Surrogate-model predictions

{"formula": "Au (001)–Ca-terminated orthorhombic perovskite-type CaTiO3 (010) interface", "xc": "ML-estimated r²SCAN+rVV10", "remark": "this method failed a lab check: a work of adhesion's change between two substrates", "reversible work per unit area to separate the interface into two free surfaces [J m-2]": 0.9}
{"formula": "Zr (10-11) on PtCoO2 (11-20)", "xc": "ML-estimated r²SCAN+rVV10", "work per unit area to separate the interface into two free surfaces [J m-2]": 5}
{"formula": "YPt3 (110) on ZnFe2O4 (110)", "xc": "ML-estimated r²SCAN+rVV10", "remark": "this method failed a lab check: work of separation", "work per unit area to separate the interface into two free surfaces [J m-2]": 2.3}
{"formula": "ZrTe3 (001) on RhTe (10-10)", "xc": "ML-estimated r²SCAN+rVV10", "work per unit area to separate the interface into two free surfaces [J m-2]": 0.4}
{"formula": "NbIr (110) on Ir (111)", "xc": "ML-estimated r²SCAN+rVV10", "work per unit area to separate the interface into two free surfaces [J m-2]": 5.8}
{"formula": "Ag2O3 (010) on t-ZrO2 (100)", "xc": "ML-estimated r²SCAN+rVV10", "work per unit area to separate the interface into two free surfaces [J m-2]": 2.3}
{"formula": "NiMnSb (111) on BiPO4 (10-10)", "xc": "ML-estimated r²SCAN+rVV10", "remark": "this method failed a lab check: work of separation", "work per unit area to separate the interface into two free surfaces [J m-2]": 1.8}
{"formula": "Ga2Te5 (121) on BeO (10-10)", "xc": "ML-estimated r²SCAN+rVV10", "work per unit area to separate the interface into two free surfaces [J m-2]": 0.5}
{"formula": "CuPN2 (101) on CsH (100)", "xc": "ML-estimated r²SCAN+rVV10", "work per unit area to separate the interface into two free surfaces [J m-2]": 1.6}
{"formula": "SmRh (100) on Ag (111)", "xc": "ML-estimated r²SCAN+rVV10", "work per unit area to separate the interface into two free surfaces [J m-2]": 2.7}
{"formula": "ZrN (100) on Hg3S2Cl2 (100)", "xc": "ML-estimated r²SCAN+rVV10", "remark": "this method failed a lab check: work of separation", "work per unit area to separate the interface into two free surfaces [J m-2]": 2.1}
{"formula": "CuPN2 (101) on CuInO2 (01-12)", "xc": "ML-estimated r²SCAN+rVV10", "work per unit area to separate the interface into two free surfaces [J m-2]": 1.1}
{"formula": "YCu5 (11-21) on CsBr (110)", "xc": "ML-estimated r²SCAN+rVV10", "remark": "this method failed a lab check: work of separation", "work per unit area to separate the interface into two free surfaces [J m-2]": 0.5}
{"formula": "I4/mmm Y2BiO2(001) on R-3 YI3(0001)", "xc": "ML-estimated r²SCAN+rVV10", "remark": "this method failed a lab check: work of separation", "work per unit area to separate the interface into two free surfaces [J m-2]": 0.7}
{"formula": "Fe (111) on Li2S (111)", "xc": "ML-estimated r²SCAN+rVV10", "remark": "this method failed a lab check: work of separation", "work per unit area to separate the interface into two free surfaces [J m-2]": 1.6}
{"formula": "LaMg (110) on CaGeN2 (001)", "xc": "ML-estimated r²SCAN+rVV10", "remark": "this method failed a lab check: work of separation", "work per unit area to separate the interface into two free surfaces [J m-2]": 2.6}
{"formula": "PtTe (0001) on Cu2CdSiSe4 (010)", "xc": "ML-estimated r²SCAN+rVV10", "remark": "this method failed a lab check: work of separation", "work per unit area to separate the interface into two free surfaces [J m-2]": 0.4}
{"formula": "LaRh (001) on MgCN2 (01-12)", "xc": "ML-estimated r²SCAN+rVV10", "remark": "this method failed a lab check: work of separation", "work per unit area to separate the interface into two free surfaces [J m-2]": 0.8}
{"formula": "Fm-3m Yb(110) on P-3m1 NiTe2(0001)", "xc": "ML-estimated r²SCAN+rVV10", "work per unit area to separate the interface into two free surfaces [J m-2]": 2.1}
{"formula": "WC (10-10) on CoPt (001)", "xc": "ML-estimated r²SCAN+rVV10", "work per unit area to separate the interface into two free surfaces [J m-2]": 5}
{"formula": "AuZn (110) on LuRh2 (110)", "xc": "ML-estimated r²SCAN+rVV10", "work per unit area to separate the interface into two free surfaces [J m-2]": 3.3}
{"formula": "MnPt (110) on CsICl2 (01-12)", "xc": "ML-estimated r²SCAN+rVV10", "remark": "this method failed a lab check: work of separation", "work per unit area to separate the interface into two free surfaces [J m-2]": 1.4}
{"formula": "Fm-3m Pd(111) on P-31m SrSb2O6(11-20)", "xc": "ML-estimated r²SCAN+rVV10", "remark": "this method failed a lab check: work of separation", "work per unit area to separate the interface into two free surfaces [J m-2]": 1.4}
{"formula": "P21/c PrCuS2(001) on R-3 SbI3(0001)", "xc": "ML-estimated r²SCAN+rVV10", "work per unit area to separate the interface into two free surfaces [J m-2]": 0.3}
{"formula": "RbSmO2 (10-11) on CdBr2 (0001)", "xc": "ML-estimated r²SCAN+rVV10", "work per unit area to separate the interface into two free surfaces [J m-2]": 0.3}
{"formula": "BaNbO3 (100) on Sb2TeSe2 (0001)", "xc": "ML-estimated r²SCAN+rVV10", "remark": "this method failed a lab check: work of separation", "work per unit area to separate the interface into two free surfaces [J m-2]": 0.9}
{"formula": "P4/nmm TaMoN(001) on P4/nmm ZrSiS(001)", "xc": "ML-estimated r²SCAN+rVV10", "work per unit area to separate the interface into two free surfaces [J m-2]": 1.1}
{"formula": "Co2MnSn (111) on Ni3Si (110)", "xc": "ML-estimated r²SCAN+rVV10", "work per unit area to separate the interface into two free surfaces [J m-2]": 4.8}
{"formula": "Pd3Te2 (021) on BAs (111)B", "xc": "ML-estimated r²SCAN+rVV10", "remark": "this method failed a lab check: work of separation", "work per unit area to separate the interface into two free surfaces [J m-2]": 2}
{"formula": "HfGe2 (010) on CdO (100)", "xc": "ML-estimated r²SCAN+rVV10", "remark": "this method failed a lab check: work of separation", "work per unit area to separate the interface into two free surfaces [J m-2]": 2.6}
{"formula": "NbRu (101) on SrGa4 (112)", "xc": "ML-estimated r²SCAN+rVV10", "work per unit area to separate the interface into two free surfaces [J m-2]": 2.7}
{"formula": "Fe (110) on ZrGe2 (021)", "xc": "ML-estimated r²SCAN+rVV10", "work per unit area to separate the interface into two free surfaces [J m-2]": 2.9}